These calculated values have been blurred a little, so none is exact.

If approximate r2SCAN meta-GGA is used for Mg in place of Al, Ga or In at the interface of In0.5Al0.5P on In0.5Ga0.5P(001) (1.55×10¹⁴ per cm²), the resulting energy change on moving the impurity from the main interface site to the In site in the bulk of In0.5Al0.5P is about 0.24 eV.
Evaluating the metastable Ec − ε(2+/+) for N on O's site in InGaZnO4 (P2/m, an ordered alloy) with approximate HSE06 hybrid DFT gives about 1.59 eV.
Entry for Be on B's site next to a vacancy of N in BN (F-43m): approximate HSE06 hybrid DFT ε(+/0) − Ev = about 0.70 eV.
The approximate PBE0 value of the pairing energy (energy released on pairing) for Mo_In••• + Sn_In• -> (Mo_In-Sn_In)•••• for Mo on In's site next to Sn on In's site in bixbyite In2O3 (Ia-3) is about -1.29 eV.
The approximate HSE06 hybrid DFT data give the energy of the interstitial configuration in the interior of germanium, measured from the primary interface site for interstitial F at the GaAs/Ge(001) interface (1.55 × 10¹⁴ atoms per square centimeter) as 0.49 eV.
The predicted ε(+/0) − Ev for a complex of the H interstitial and a W substitutional on Hf in ordered Hf0.5Zr0.5O2 (#7, chemically ordered alloy), using approximate r2SCAN meta-GGA, is about 3.37 eV.
The approximate r2SCAN+rVV10 number for the ideal work of separation (unrelaxed) of monolayer antimonene on WSi2(110) (remark: the sheet didn't stay whole) is about 1.7 J m⁻².
